A fitted model's guesses for real and hypothetical materials

compound & space group & theory & elastic shear modulus [GPa] \\
\hline
Li9Tl2PS6 & Pbcm & ML-r²SCAN & 21.9 \\
La2PdP2 & P6_3/mmc & ML-r²SCAN & 43.5 \\